At the ML-DFT-PBEsol level, Mo7Tc5Mg2Si22 (Cmmm, no. 65) shows a shear modulus of 152 GPa.
At the ML-r2SCAN+rVV10 level, Co2Te3 (Pbcn) shows a shear modulus of 59 GPa.
According to ML-r2SCAN+rVV10, Hg2GeTe4 (I-42m, no. 121) has a shear modulus of 13.6 GPa.
According to ML-DFT-r2SCAN, Zr10MoBi5 (I422, no. 97) has a shear modulus of 48.7 GPa.
According to ML-DFT-r2SCAN, LuHfPt2SnSb (P-4m2, no. 115) has a shear modulus of 64 GPa.
According to ML-DFT-r2SCAN, La2Fe10Mo2N3 (P21) has a shear modulus of 69 GPa.
According to ML-r2SCAN+rVV10, Li3Y4MgSn4Bi4 (P-42m, no. 111) has a shear modulus of 32.4 GPa.
According to ML-r2SCAN+rVV10, La8Ag12TeAu4S2 (R-3m) has a shear modulus of 22.6 GPa.
At the ML-DFT-r2SCAN level, LiGaAl3As3S2 (Imm2, no. 44) shows a shear modulus of 33.9 GPa.
At the ML-r2SCAN+rVV10 level, C3H6LiBr7P (P-1) shows a shear modulus of 4.56 GPa.
At the ML-DFT-r2SCAN level, IrMoO5 (Cc, no. 9) shows a shear modulus of 59 GPa.
According to ML-DFT-r2SCAN, La3IrAg2In3 (P-62m) has a shear modulus of 23.1 GPa.
At the ML-r2SCAN+U+rVV10 level, Sr2CrNpO6 (I4/m) shows a shear modulus of 72 GPa.
According to ML-r2SCAN+rVV10, DyHC (P4_122, no. 91) has a shear modulus of 67 GPa.
At the ML-r2SCAN+rVV10 level, LiBa2Ir (R3m, no. 160) shows a shear modulus of 6.4 GPa.
At the ML-DFT-PBEsol level, Hf4CoNi3 (Pmm2, no. 25) shows a shear modulus of 40.3 GPa.